Read every value below as a machine-learned estimate of what the stated method would give, not as a calculation or measurement. Some random noise has been added.

For the relaxed adhesion energy (work per area to split the interface, minimized over which surface keeps the impurity) of a film of copper (111) on Sr-ended strontium zirconate (101) (orthorhombic perovskite type) with an amount of Mg equivalent to 3/4 ML at the interface (remark: this method failed a lab check: a work of adhesion's change between two substrates), surrogate r²SCAN+rVV10 yields about 1.1 J/m2.
Within surrogate r²SCAN+rVV10, the relaxed separation work (lower of the values for leaving the impurity on the film or on the substrate) for the rhodium (001)-on-gallium oxide (100) (β-gallia structure) interface carrying N impurities at 8.5e14 cm⁻² (remark: this method failed a lab check: a work of adhesion's change between two substrates) comes to 0.4 J/m2.
Result for yttrium (0001)/Mo-ended dimolybdenum boride (001) (CuAl2 type) with an amount of S equivalent to 1.38 ML between film and substrate (remark: not checked against measurements), surrogate r²SCAN level, relaxed work of adhesion: 1.6 J/m2.
As for the titanium aluminide (101)/iridium oxide (100) (rutile type) stack with H at a coverage of 0.90 ML between the layers (remark: not checked against measurements), the impurity-modified work of separation with surrogate r²SCAN comes out at 3.9 J/m2.
This section concerns gold (111) on beryllium oxide (11$\bar{2}$0) (wurtzite type) with 1.2e15 Zr atoms per square centimetre where the two meet (remark: this method failed a lab check: a work of adhesion's change between two substrates), whose relaxed adhesion energy (work per area to split the interface, minimized over which surface keeps the impurity) in surrogate r²SCAN+rVV10 is 2.26 J/m2.
The surrogate r²SCAN+rVV10 prediction for the relaxed interfacial work of separation of the tin (100)/V-ended vanadium aluminum carbide (0001) (211 MAX type) boundary decorated with N at a coverage of 0.50 ML (remark: this method has passed no lab check, and failed one on pairs that react) is 1.9 J/m2.
Entry for an interface holding B at a coverage of 0.15 ML between nickel (001) and TiO2-ended barium titanate (001) (cubic perovskite type) (remark: this method failed a lab check: a work of adhesion's change between two substrates): surrogate r²SCAN+rVV10 work of separation after relaxation = about 2.2 J/m2.
